These calculated values have been blurred a little, so none is exact

{"formula": "β-Si3N4", "case": "complex of P on the Si sublattice and the Mg_Si substitutional defect at nearest-neighbour separation", "xc": "approximate HSE06", "binding energy (positive if they attract) (Mg_Si(-1) + P_Si(+1) → Mg_Si–P_Si(0)) [eV]": 1.22}
{"formula": "diamond cubic Si", "sg": "Fd-3m", "case": "Ni atom at an interstitial site beside S on the Si site", "xc": "approximate HSE06", "remark": "S_Si–Ni_i(-1) has rearranged away from the named sites; S_Si–Ni_i(-2) has rearranged away from the named sites; at or just beyond a band edge in HSE06", "-1/-2 level, VBM-referenced [eV]": 0.82}
{"formula": "monoclinic HfO2", "case": "In replacing a Hf atom beside an In_Hf substitution", "xc": "approximate HSE06", "energy lowering upon pairing, In_Hf(0) + In_Hf(0) → In_Hf–In_Hf(0) [eV]": 1.02}
{"formula": "4H-SiC", "sg": "P63mc", "case": "one H atom in an interstitial position paired with the V_Si defect at nearest-neighbour distance", "xc": "approximate HSE06", "remark": "v_Si–H_i can rearrange into a lower defect", "transition level above valence band (-1/-2) [eV]": 2.04}
{"formula": "wurtzite GaN", "case": "Al occupying one Ga site paired with an extra Ga atom between lattice sites at nearest-neighbour distance", "xc": "approximate HSE06", "remark": "the host may rearrange around Al_Ga–Ga_i(+1)", "binding energy when E_F lies at the conduction band's bottom [eV]": 0.14}
{"formula": "rutile SnO2", "case": "1NN complex of In on the Sn sublattice with the O monovacancy", "xc": "approximate HSE06", "remark": "at or just beyond a band edge in HSE06", "(+1/-1) level measured from the valence band maximum [eV]": 2.41}
{"formula": "bulk hexagonal BN", "case": "C on N's site next to C on N's site", "xc": "approximate HSE06", "reaction energy gain for C_N(0) + C_N(0) → C_N–C_N(0) [eV]": -0.14}
{"formula": "wurtzite AlN", "sg": "P63mc", "case": "Be on Al's site next to Zn on Al's site", "xc": "approximate HSE06", "stabilization energy of the pair in Be_Al(0) + Zn_Al(0) → Be_Al–Zn_Al(0) [eV]": 0.33}
{"formula": "La2O3", "case": "Ta in interstitial configuration, q = +5, hexagonal", "xc": "approximate r2SCAN", "long-range migration barrier (within the (0 0 1) plane) [eV]": 1.71}
{"formula": "ZnTe", "sg": "F-43m", "case": "+1 state of Cl_Te bound to a nearest-neighbour Te vacancy, zinc-blende", "xc": "approximate r2SCAN", "migration energy (in all three dimensions) [eV]": 1.86}
{"formula": "HfZrO4", "sg": "Pc", "case": "W occupying one Hf site as a nearest neighbour of the O monovacancy, an ordered alloy", "xc": "approximate HSE06", "association energy for W_Hf(0) + v_O(+2) → W_Hf–v_O(+2) [eV]": 0.38}
{"formula": "bixbyite In2O3", "sg": "Ia-3", "case": "interstitial O atom paired with a single Hf atom replacing In at nearest-neighbour distance", "xc": "approximate HSE06", "complex binding energy, Hf_In(+1) + O_i(+1) → Hf_In–O_i(+2) [eV]": -0.07}
{"formula": "zinc-blende GaP", "case": "As(P) diffusing via V(P) with charge -1", "xc": "approximate r2SCAN", "migration enthalpy (in all three dimensions) [eV]": 2.89}
{"formula": "corundum (Al2O3)", "case": "nearest-neighbor pair of a vacancy on the Al site and a La atom occupying an Al site", "xc": "approximate HSE06", "remark": "La_Al–v_Al(+2) can rearrange into a lower defect; the host may rearrange around La_Al–v_Al(+2); La_Al–v_Al can rearrange into a lower defect; the host may rearrange around v_Al(+1); v_Al can rearrange into a lower defect", "energy lowering upon pairing, La_Al(+1) + v_Al(+1) → La_Al–v_Al(+2) [eV]": 1.75}
{"formula": "bixbyite Y2O3", "case": "Ge_Y-Zr_Y pair", "xc": "approximate HSE06", "transition level below conduction band (0/-1) [eV]": 1.01}
{"formula": "Y3Al5O12", "sg": "Ia-3d", "case": "As migration by the interstitial mechanism, garnet, charge +3", "xc": "approximate HSE06", "activation energy for migration (along [1 1 1]) [eV]": 0.76}
{"formula": "diamond", "case": "1NN complex of a single As atom replacing C with Sn at a site normally held by C", "xc": "approximate HSE06", "remark": "As_C–Sn_C(0) may not be converged; As_C–Sn_C(-1) may not be converged; at or just beyond a band edge in HSE06", "transition level above valence band (0/-1) [eV]": 5.55}
{"formula": "TiN", "sg": "Fm-3m", "case": "Co substituting Ti and migrating via a Ti vacancy, rock-salt", "xc": "approximate r2SCAN", "remark": "The lowest form has the vacancy as far from the guest as the definition allows, so they may repel, and be kept together only by the definition", "rate-limiting migration barrier (in all three dimensions) [eV]": 3.74}
{"formula": "Nb", "sg": "Im-3m", "case": "Mg substituting Nb and migrating via a Nb vacancy, bcc", "xc": "approximate r2SCAN", "diffusion barrier (in all three dimensions) [eV]": 0.67}
{"formula": "monoclinic Ga2O3", "case": "Al_Ga substitution next to Zn at a Ga site", "xc": "approximate HSE06", "ε(+1/0) referenced to the valence band edge [eV]": 0.16}
{"formula": "monoclinic ZrO2", "case": "substitutional F on the O sublattice next to N on the O site", "xc": "approximate HSE06", "ε(0/-1) − E_V [eV]": 4.71}
{"formula": "zircon, ZrSiO4", "case": "F on O's site next to La on Zr's site", "xc": "approximate HSE06", "association energy for F_O(+1) + La_Zr(0) → F_O–La_Zr(+1) [eV]": 0.5}
{"formula": "bulk 2H-WS2", "case": "Cr atom at an interstitial site [+1], unpaired electrons: 5", "xc": "approximate HSE06", "energy barrier for diffusion (excluding formation) (within the (0 0 1) plane) [eV]": 0.73}
{"formula": "α-quartz SiO2", "case": "nearest-neighbor pair of a Mg atom occupying a Si site and Al substituting for Si", "xc": "approximate HSE06", "remark": "the host may rearrange around Al_Si–Mg_Si(0); the host may rearrange around Mg_Si(0)", "binding energy of the pair in charge state 0 [eV]": 1.83}
{"formula": "2H-WSe2", "sg": "P63/mmc", "case": "Ta replacing a W atom paired with a vacancy on the Se site", "xc": "approximate HSE06", "binding energy (Fermi level at the valence band's top) [eV]": 0.12}
{"formula": "zinc-blende GaAs", "case": "1NN complex of the C_As substitutional defect with substitutional Te on the As site", "xc": "approximate HSE06", "binding energy (positive if they attract) (between neutral defects) [eV]": 1.57}
{"formula": "BAs", "sg": "F-43m", "case": "mobile interstitial Zn [+2], zinc-blende", "xc": "approximate r2SCAN", "migration barrier (in all three dimensions) [eV]": 1.75}
{"formula": "Si2N2O", "sg": "Cmc21", "case": "nearest-neighbour configuration of substitutional Al on the Si site and C on the N sublattice", "xc": "approximate HSE06", "binding energy for Al_Si(0) + C_N(0) → Al_Si–C_N(0) [eV]": -0.18}
{"formula": "bixbyite Sc2O3", "case": "nearest-neighbour pair of the H interstitial and the Si-on-Sc substitution", "xc": "approximate HSE06", "binding energy for Si_Sc(+1) + H_i(+1) → Si_Sc–H_i(+2) [eV]": -0.12}
{"formula": "diamond-cubic Ge", "sg": "Fd-3m", "case": "complex of the As_Ge substitutional defect and In at a site normally held by Ge at nearest-neighbour separation", "xc": "approximate HSE06", "binding energy (positive if they attract) (between neutral defects) [eV]": 1.66}
{"formula": "HfSiO4", "sg": "I41/amd", "case": "boron atom occupying a silicon site next to a Ti_Hf substitution", "xc": "approximate HSE06", "binding energy for B_Si(0) + Ti_Hf(0) → B_Si–Ti_Hf(0) [eV]": 0.46}
{"formula": "rutile GeO2", "sg": "P42/mnm", "case": "Si on the Ge sublattice and a vacancy on the Ge sublattice side by side", "xc": "approximate HSE06", "remark": "the host may rearrange around Si_Ge–v_Ge(0); Si_Ge–v_Ge can rearrange into a lower defect; v_Ge(0) can rearrange into a lower defect; the host may rearrange around v_Ge(0); v_Ge can rearrange into a lower defect", "charge-conserving binding energy for Si_Ge(0) + v_Ge(0) → Si_Ge–v_Ge(0) [eV]": -0.24}